Machine-learning estimates, not calculations

Q: What does ML-estimated HSE06 give for cobalt in an interstitial position neighboring an oxygen interstitial (Co_i–O_i) in monoclinic hafnia (remark: shallow levels aren't counted)?
A: The (3-/2-) level relative to the valence band maximum is 5.38 eV.